Estimated by a model fitted to DFT

{"compound": "polar orthorhombic hafnium oxide", "space_group": "No. 29", "system": "Se-H pair (Se_O–H_i)", "method": "ML-HSE06", "remark": "shallow levels aren't counted", "transition level (3+/+) above E_v [eV]": 1.62}
{"compound": "MoS2", "space_group": "P63/mmc", "system": "W migration by the interstitial mechanism, bulk 2H, charge +1", "method": "ML-predicted r2SCAN", "migration barrier [eV]": 1.43}
{"compound": "monoclinic zirconia", "space_group": "No. 14", "system": "Ba-P pair (Ba_Zr–P_Zr)", "method": "estimated HSE06", "remark": "shallow levels aren't counted", "transition level (-/3-) below E_c [eV]": 0.62}
{"compound": "zinc blende indium phosphide", "system": "Mn interstitial migration, +3 charge state", "method": "ML-predicted r2SCAN", "migration barrier [eV]": 1.16}
{"compound": "wurtzite gallium nitride", "space_group": "No. 186", "system": "Al-Se pair (Al_Ga–Se_N)", "method": "ML-predicted HSE06", "binding energy (neutral defects, positive if bound) [eV]": -0.09}
{"compound": "C", "space_group": "Fd-3m", "system": "N on C's site next to interstitial Cr", "method": "ML-HSE06", "binding energy (neutral defects, positive if bound) [eV]": 3.58}
{"compound": "β-silicon nitride", "system": "La-Na pair (La_Si–Na_i)", "method": "ML-predicted HSE06", "remark": "shallow levels aren't counted", "donor level (+/0) above E_v [eV]": 0.75}
{"compound": "β-Ga2O3", "space_group": "C2/m", "system": "Fe on Ga's site next to Sb on Ga's site", "method": "ML-estimated HSE06", "remark": "shallow levels aren't counted", "donor level (+/0) above E_v [eV]": 3.71}
{"compound": "magnesium oxide", "space_group": "No. 225", "system": "C-Mg pair (C_i–Mg_i)", "method": "ML-estimated HSE06", "remark": "shallow levels aren't counted", "donor level (+/0) below E_c [eV]": 2.67}
{"compound": "diamond cubic silicon", "space_group": "No. 227", "system": "interstitial Na adjacent to interstitial vanadium", "method": "ML-estimated HSE06", "remark": "shallow levels aren't counted", "donor level (+/0) above E_v [eV]": 0.92}
{"compound": "wurtzite aluminum nitride", "system": "Mo-vacancy pair (Mo_Al–V_N)", "method": "ML-predicted HSE06", "binding energy (Mo_Al[2+] + V_N[+] ⇌ (Mo_Al-V_N)[3+], positive if bound) [eV]": -0.43}
{"compound": "sinoite (disilicon dinitride oxide)", "system": "Ga-I pair (Ga_N–I_O)", "method": "estimated HSE06", "binding energy (Ga_N[2+] + I_O[+] ⇌ (Ga_N-I_O)[3+], positive if bound) [eV]": -0.34}
{"compound": "zinc blende gallium phosphide", "space_group": "No. 216", "system": "Na-O pair (Na_Ga–O_i)", "method": "ML-predicted HSE06", "binding energy (Na_Ga[-] + O_i[0] ⇌ (Na_Ga-O_i)[-], positive if bound) [eV]": 0.54}
{"compound": "alpha-alumina", "space_group": "No. 167", "system": "N-Li pair (N_O–Li_i)", "method": "ML-HSE06", "binding energy (p-type limit, E_F = E_v, positive if bound) [eV]": -1.08}
{"compound": "zircon-type ZrSiO4", "system": "Al-Be pair (Al_Si–Be_Zr)", "method": "estimated HSE06", "binding energy (Al_Si[-] + Be_Zr[-] ⇌ (Al_Si-Be_Zr)[2-], positive if bound) [eV]": 0.27}
{"compound": "SnO", "space_group": "P4/nmm", "system": "Sc migration by the interstitial mechanism, tetragonal, charge +3", "method": "surrogate HSE06", "migration barrier [eV]": 0.85}